These calculated values have been blurred a little, so none is exact.

Approximate r²SCAN (VASP, relaxed) change in n-type Schottky barrier height for P substituting for Si in plane 5 (site 2, 4 Si neighbors) at the a-Ti0.33Si0.67/Si interface, sample 1: about -1.09 eV.
What does approximate DFT (r2SCAN) give for the three-dimensional migration energy of In interstitial migration in bixbyite yttrium oxide (q=+1)? about 1.31 eV.
The entry for Ga-vacancy-assisted migration of Ga-site Sn in β-gallium oxide (q=-2) (remark: r2SCAN's barrier changed by -0.33 eV from the smaller supercell to the larger, so it may not be converged in the cell's size) records the approximate hybrid DFT (HSE06) highest transition-state energy among solute hops as about 2.73 eV.
The approximate DFT (r2SCAN) data give the diffusional activation energy for W-vacancy-assisted migration of W-site Cu in bcc tungsten as 4.82 eV.
For the binding energy of the complex (isolated defects minus complex) for (C(O)–Mg(Hf))⁺⁴ from C(O)⁺⁶ + Mg(Hf)⁻² of the C–Mg complex (C(O)–Mg(Hf)) in HZO (HfZrO4) (Pc, an ordered alloy) (remark: the host may rearrange around C_O–Mg_Hf(+4); C_O–Mg_Hf(+4) may not be converged; the host may rearrange around C_O(+6); C_O(+6) may not be converged), approximate hybrid DFT (HSE06) yields 3.16 eV.
In the case of interstitial H next to interstitial O in α-Al2O3 (R-3c), the metastable acceptor ionization energy (0/−1) from approximate hybrid DFT (HSE06) is 3.01 eV.
Approximate hybrid DFT (HSE06) segregation energy from bulk Si for boron occupying the silicon site at the interface of GaP grown on (001)-oriented silicon (1.69×10¹⁴ per cm²): about -0.2 eV.
For the acceptor ionization energy (0/−1) for the Si–vacancy complex (Si(Al)–V(Al)) in alpha-alumina (R-3c) (remark: Si_Al–v_Al can rearrange into a lower defect), the approximate PBE0 value is 2.3 eV.
The entry for Ag-vacancy-assisted migration of Ag-site Ni in fcc silver records the approximate DFT (r2SCAN) diffusional activation energy as about 1.9 eV.
